Estimated by a model fitted to DFT

1. tetragonal CoSn2(110)/cubic HoTl(111): surrogate r2SCAN+rVV10 work of interfacial separation 2.61 J/m^2
2. hexagonal Ti3Se4(10-10)/cubic RbI(110): surrogate r2SCAN+rVV10 (remark: this method failed a lab check: work of separation) work of interfacial separation 0.44 J/m^2
3. perovskite YScO3(001)/orthorhombic BaSiN2(010): surrogate r2SCAN+rVV10 work of interfacial separation 0.55 J/m^2
4. cubic Mo3Ga(100)/cubic ZrRu(110): surrogate r2SCAN+rVV10 work of interfacial separation 4.04 J/m^2
5. CsCl-type TmTl(110)/columbite CaNb2O6(100): surrogate r2SCAN+rVV10 (remark: this method failed a lab check: work of separation) work of interfacial separation 1.56 J/m^2
6. fcc Au(111)/hexagonal LaBr3(10-10): surrogate r2SCAN+rVV10 (remark: this method failed a lab check: work of separation) work of interfacial separation 0.39 J/m^2
7. Pnma ZrPtGe(100) on Fd-3m LaRh2(100): surrogate r2SCAN+rVV10 work of interfacial separation 3.71 J/m^2
8. Fm-3m Rh2P(110) on Fm-3m PtSn2(110): surrogate r2SCAN+rVV10 work of interfacial separation 2.27 J/m^2
9. Pnma LaRhO3(110) on Ibam SiS2(100): surrogate r2SCAN+rVV10 work of interfacial separation 0.72 J/m^2
10. rhombohedral ScAlCO(01-12)/rock-salt CdO(100): surrogate r2SCAN+rVV10 work of interfacial separation 1.99 J/m^2
11. MAX-phase Ti2GaN(0001)/fcc Al(110): surrogate r2SCAN+rVV10 work of interfacial separation 3.71 J/m^2
12. orthorhombic Ag2SiO3(010)/hexagonal WS2(0001): surrogate r2SCAN+rVV10 work of interfacial separation 0.37 J/m^2
13. hexagonal PdTe(10-10)/cubic V3Sb(110): surrogate r2SCAN+rVV10 work of interfacial separation 3.88 J/m^2
14. cubic ZrO2(110)/orthorhombic RbO(001): surrogate r2SCAN+rVV10 work of interfacial separation 0.23 J/m^2
15. loellingite FeAs2(101)/tetragonal LaCuOSe(100): surrogate r2SCAN+rVV10 work of interfacial separation 1.09 J/m^2
16. orthorhombic LaRh(111)/body-centered tetragonal In(001): surrogate r2SCAN+rVV10 work of interfacial separation 1.89 J/m^2
17. Cd(0001) on cubic perovskite-type SrMoO3(110): surrogate r2SCAN+rVV10 (remark: this method has passed no lab check, and failed one on pairs that react) work of separation (WoS) 0.79 J/m^2
18. cubic LaNi2(111)/orthorhombic ZrSi(010): surrogate r2SCAN+rVV10 work of interfacial separation 2.36 J/m^2
19. bcc Na(111)/rhombohedral Pt3Te4(0001): surrogate r2SCAN+rVV10 work of interfacial separation 0.92 J/m^2
20. orthorhombic Cu3Ge(001)/orthorhombic ScGe(111): surrogate r2SCAN+rVV10 work of interfacial separation 2.04 J/m^2
21. trigonal ZrTe2(0001)/CsCl-type PrHg(111): surrogate r2SCAN+rVV10 work of interfacial separation 1.41 J/m^2
22. P4/mmm MnPt(001) on Cmc21 Bi2GeO5(100): surrogate r2SCAN+rVV10 (remark: this method failed a lab check: work of separation) work of interfacial separation 2.47 J/m^2
23. hexagonal Tm(0001)/monoclinic Y2GeO5(20-1): surrogate r2SCAN+rVV10 (remark: this method failed a lab check: work of separation) work of interfacial separation 2.41 J/m^2
24. P63/mmc Zr(0001) on I4/mcm CuAl2(211): surrogate r2SCAN+rVV10 work of interfacial separation 3.45 J/m^2